Surrogate-model predictions

We ran surrogate r²SCAN+rVV10 on P$\bar{6}$m2 MoP(0001) on a C2/c Ta$_{2}$O$_{5}$(100) substrate (remark: this method failed a lab check: work of separation) and found that its interface separation energy is 2.32 J/m^2. When the WB(110)/Cd(0001) interface is calculated with surrogate r²SCAN+rVV10 (remark: this method has passed no lab check, and failed one on pairs that react), the work of interfacial separation per unit area is 1.72 J/m^2. When P6$_{3}$/mmc Zr(10$\bar{1}$1) on a P$\bar{4}$m2 AlInAs$_{2}$(100) [zincblende (110)] substrate is calculated with surrogate r²SCAN+rVV10 (remark: this method failed a lab check: work of separation), the interface separation energy is 2.47 J/m^2. We ran surrogate r²SCAN+rVV10 on P4/nmm NdOBr(001) on a Pnnm InS(100) substrate and found that its interface separation energy is 0.23 J/m^2.